Estimated by a model fitted to DFT

- wurtzite ZnO, substitutional silver on the zinc sublattice next to hafnium on the zinc site: estimated HSE06 binding energy of the pair in charge state +1 1.06 eV
- monoclinic HfO2, nearest-neighbor pair of carbon at a hafnium site and boron substituting for hafnium: ML-predicted HSE06 binding energy with the Fermi level at mid-gap 1.05 eV
- InGaZnO4 in P2/m, Ta on In's site next to Ti on In's site, an ordered alloy: ML-predicted HSE06 binding energy for E_F pinned at the valence band's top -0.39 eV
- SiGe, ordered as zinc blende (the real alloy is random), Cu on the Ge site paired with an extra, interstitial Na atom: ML-estimated HSE06 pair binding energy for a Fermi level at the valence band's top 0.5 eV
- MgO in Fm-3m, one Sr atom in place of a host Mg atom and an extra N atom between lattice sites on neighbouring sites: ML-HSE06 binding energy (positive if they attract) (Fermi level at the valence band's top) 0.13 eV
- diamond-cubic Ge in Fd-3m, Mg on the Ge sublattice directly beside a single Se atom replacing Ge: ML-HSE06 binding energy evaluated at the valence band's top 1.76 eV
- wurtzite GaN, one N atom in an interstitial position next to interstitial K: ML-predicted HSE06 binding energy (positive if they attract) (K_i(+1) + N_i(0) → K_i–N_i(+1)) 0.45 eV
- monoclinic ZrO2 in P21/c, Cd on Zr's site next to interstitial Li: ML-estimated HSE06 neutral-state association energy 4.59 eV
- quartz-type GeO2, B_Ge-W_Ge complex: ML-predicted HSE06 binding energy (positive if they attract) (B_Ge(-1) + W_Ge(+2) → B_Ge–W_Ge(+1)) 1.85 eV
- β-Si3N4, Sn at a site normally held by Si and substitutional Si on the N site on neighbouring sites: ML-predicted HSE06 binding energy with pair and constituents neutral 1.7 eV
- 4H-SiC, single N interstitial and the Sc_Si substitutional defect side by side: ML-estimated HSE06 fixed-charge binding energy for Sc_Si(-1) + N_i(+1) → Sc_Si–N_i(0) 1.2 eV
- fluorite CeO2, nearest-neighbour configuration of a single N interstitial and one Zn atom in place of a host Ce atom: ML-estimated HSE06 binding energy (positive if they attract) (Zn_Ce(-2) + N_i(+1) → Zn_Ce–N_i(-1)) 1.42 eV
- zinc-blende GaAs in F-43m, Y at a site normally held by Ga paired with Mg at a site normally held by Ga at nearest-neighbour distance: ML-predicted HSE06 binding energy of the neutral pair -0.01 eV
- beta-Ga2O3 in C2/m, complex of La occupying one Ga site and a single Mg atom replacing Ga at nearest-neighbour separation: estimated HSE06 fixed-charge binding energy (q = +1) 0.46 eV
- C in Fd-3m, Be on C's site next to interstitial K: ML-HSE06 binding energy for all-neutral constituents 6.63 eV
- HfZrO4 in Pc, P_Hf-Si_Zr pair, an ordered alloy: ML-predicted HSE06 complex binding energy with E_F at mid-gap 0.84 eV
- bixbyite In2O3, N_O substitutional defect directly beside Be on the In sublattice: surrogate HSE06 pair binding energy (Be_In(0) + N_O(+4) → Be_In–N_O(+4)) 2.97 eV
- wurtzite AlN, Si_Al-Ni_i pair: ML-HSE06 neutral-state association energy 1.05 eV
- α-Al2O3, nearest-neighbor pair of substitutional Sn on the Al sublattice and a Be atom occupying an Al site: ML-predicted HSE06 energy gain upon Be_Al(-1) + Sn_Al(-1) → Be_Al–Sn_Al(-2) -0.11 eV
- zinc-blende ZnSe in F-43m, Te on Se's site next to Zr on Zn's site: ML-estimated HSE06 fixed-charge binding energy for Te_Se(0) + Zr_Zn(0) → Te_Se–Zr_Zn(0) 0.29 eV
- zinc-blende InP in F-43m, B_In-V_In complex: ML-predicted HSE06 binding energy of the +1 complex 0.38 eV
- wurtzite BeO, Cl_i-Fe_i complex: estimated HSE06 energy lowering upon pairing, Cl_i(0) + Fe_i(+1) → Cl_i–Fe_i(+1) 1.2 eV
- zinc-blende GaSb, complex of I on the Sb site and Zr in place of one Ga atom: ML-HSE06 binding energy of the pair in charge state +1 0.39 eV
- rhombohedral lanthanum aluminate, complex of Al-site Zr and the vanadium interstitial: estimated HSE06 binding energy E_b for E_F = E_v + E_g/2 (positive = bound) -0.13 eV
- zinc-blende CdTe, single Li atom replacing Cd next to one In atom in place of a host Cd atom: surrogate HSE06 binding energy (positive if they attract) (In_Cd(+1) + Li_Cd(-1) → In_Cd–Li_Cd(0)) 0.32 eV
- rutile SnO2, Ba on Sn's site next to Zn on Sn's site: ML-predicted HSE06 energy released by the reaction Ba_Sn(-1) + Zn_Sn(-2) → Ba_Sn–Zn_Sn(-3) 0.21 eV
- α-quartz SiO2, nearest-neighbor pair of Hf at a Si site and B replacing a Si atom: ML-estimated HSE06 binding energy evaluated at the conduction band's bottom 0.3 eV
- silicon, complex of Au replacing a Si atom and Re in place of one Si atom: ML-HSE06 complex binding energy with E_F at mid-gap 1.68 eV
- zinc-blende GaP, complex of a vacant P site and the C_P substitutional defect at nearest-neighbour separation: ML-predicted HSE06 binding energy for E_F pinned at mid-gap 0.56 eV
- zinc-blende BAs, complex of a bromine atom occupying an arsenic site and substitutional hafnium on the boron sublattice: surrogate HSE06 binding energy with the Fermi level at mid-gap 0.24 eV
- hafnon, HfSiO4, As on Si's site next to N on O's site: ML-predicted HSE06 binding energy (positive if they attract) (between neutral defects) 4.17 eV
- zircon, ZrSiO4, Fe at a site normally held by Zr adjacent to a vacancy left by a missing O atom: estimated HSE06 binding energy (positive if they attract) (Fe_Zr(-2) + v_O(0) → Fe_Zr–v_O(-2)) 0.74 eV